# A fitted model's guesses for materials that may not exist (not first-principles results)

ML-r2SCAN+rVV10 with HSE06 band edges run on Ir3Si4 (100) on top of HfPdSn (110) (remark: this method failed a lab check) finished: electron barrier = 0.24 eV
ML-HSE06 + spin-orbit coupling run on CdSe/In0.25Al0.6875Ga0.0625As0.5625Sb0.4375 heterojunction on InP(001) (remark: this method failed a lab check) finished: electron barrier from the first layer into the second = 1.14 eV